Predictions of a model fitted to DFT for materials that may not exist (not simulated directly):

- GaP$_{3}$O$_{11}$ (space group C2/c): ML-r2SCAN+U shifted to the HSE06 gap static refractive index n(0) 1.547
- AsH$_{2}$ON$_{4}$ (space group P4$_{1}$2$_{1}$2): ML-r2SCAN+rVV10 modulus of elasticity 32.0 GPa
- Ca16MgAlIr2Pt2 (space group P-4m2): ML-r2SCAN meta-GGA lowest plasmon excitation energy 9.4 eV
- CoAlO$_{3}$ (space group P4/mbm): ML-r2SCAN+U saturation magnetic polarisation J$_{s}$ 0.003 T